# ML estimates for possibly hypothetical materials (not simulated directly)

amorphous Al40Si31Ni23B6 oxide was studied in ML-r2SCAN+rVV10 (remark: a learned potential made the glass), where its ρ equals 3.04 g/cm3.
cubic Cu8Ir15Pt6 (space group Fm-3m) was studied in ML-r2SCAN, quasi-harmonic to first order, where its mean linear thermal expansion coefficient at room temperature from r2SCAN equals 8.4 10⁻⁶/K.
Within ML-HSEsol, Hg3K2Te2Cl4 (space group C2/m) is found to have a high-frequency dielectric constant of 4.35.
Within an ML model of a dielectric-dependent hybrid + SOC, a β-In0.5Al0.5GaO3/β-Ga0.5Al1.5O3 heterostructure, (010) orientation, at the in-plane lattice constant of β-Ga2O3 (remark: this method failed a lab check) is found to have a conduction-band edge of the second layer above that of the first layer of 1.58 eV.
BaNi2Zn9 (space group I41/amd) was studied in ML-DFT-r2SCAN, where its compression modulus equals 86 GPa.
Within ML-r2SCAN+rVV10 with HSE06 band edges, chalcopyrite CaGeN2(001) contacted by body-centered cubic Na(100) (remark: this method failed a lab check) is found to have an n-type Schottky barrier height of 2.26 eV.
Within ML-DFT-HSE06, glassy Si–Al–O–N (31.6 at.% Si, 6.9 at.% Al, 36.8 at.% O and 24.6 at.% N) (remark: a learned potential made the glass) is found to have a predicted bandgap energy with band tails included of 4.66 eV.
Within ML-DFT-HSE06, the (131) surface of Ca5CdO6 (space group C2/m) (from the bulk band edges) is found to have a VBM depth below vacuum of 5.09 eV.
Within ML-r2SCAN+rVV10 with HSE06 band edges, Rh(001) on top of Li2O(111) is found to have an n-type Schottky barrier height of 4.39 eV.
tetragonal CuBSe2(101) on an orthorhombic SiSe2(110) substrate was studied in ML-r2SCAN+rVV10 with HSE06 band edges, where its valence-band edge of the film above that of the substrate equals 1.68 eV.
BiF3 (space group Pnma) was studied in ML-r2SCAN+rVV10, where its shear modulus μ equals 39.0 GPa.
amorphous Al79La21 oxide was studied in ML-DFT-r2SCAN (remark: a learned potential made the glass), where its ε_s equals 12.1.
tetragonal Pd12Rh3U (space group P4/mmm) was studied in ML-DFT-r2SCAN, where its compression modulus equals 186 GPa.
Within ML-DFT-r2SCAN, SbTi on amorphous HfO2 (remark: a learned potential made the glass; this method failed a lab check) is found to have an EWF of 3.83 eV.
Within ML-r2SCAN+rVV10, glassy La–Al–Sr–O (25.6 at.% La, 9.1 at.% Al, 6.6 at.% Sr and 58.7 at.% O) (remark: a learned potential made the glass) is found to have a formation energy relative to the pure elements of -3.51 eV/atom.
hexagonal Au2Bi4Ga(10-10) (space group P6_3/mmc) was studied in ML-r2SCAN+rVV10, where its workfunction equals 4.16 eV.
Within ML-r2SCAN+rVV10, triclinic Al2In4Li3Na3S8Te4 (space group P-1) is found to have a shear modulus μ of 12.1 GPa.
Within ML-DFT-PBEsol, orthorhombic CCaPRu2(100) (space group Cmcm) is found to have a workfunction of 3.85 eV.
Within ML-r2SCAN+rVV10, glassy CoNH (atomic ratio Co:N:H = 77:11:12, 2.211 g/cm3) (remark: a learned potential made the glass) is found to have a Young's modulus of 170 GPa.
Zr incorporated on the Sc sublattice in triclinic S3Sc2 (space group P-1) (at the allowed chemical potentials that minimize its formation energy) was studied in ML-r2SCAN with HSE06 band edges (remark: further charges may be stable), where its formation energy ΔE_f with the Fermi level at the center of the bandgap equals -0.50 eV.
Within ML-DFT-r2SCAN, amorphous Hf47Mg36Y17 oxynitride with 7% N (remark: a learned potential made the glass) is found to have an ε_s of 17.3.
Ti3CoAu (space group Pm-3m) was studied in ML-DFT-r2SCAN, where its formation enthalpy equals -0.29 eV/atom.
Pt3Sn(111) on top of CaF2(110) was studied in ML-r2SCAN+rVV10 with HSE06 band edges, where its n-type Schottky barrier height equals 4.92 eV.
The (100) surface of NaIn(PO4)F (space group C2/c) was studied in ML-DFT-r2SCAN, where its surface energy γ equals 0.62 J/m².